Estimated by a model fitted to DFT

When a pair made of a B-for-Ga substitution and a Mo-for-Ga substitution in beta-gallium oxide (space group C2/m, No. 12) is calculated with ML-predicted HSE06 (remark: shallow levels aren't counted), the Ec − ε(0/+1) is 0.99 eV.

When a pair made of an As-for-In substitution and a C-for-P substitution in indium phosphide (InP) is calculated with ML-estimated HSE06 (remark: shallow levels aren't counted), the Ec − ε(−1/0) is 0.14 eV.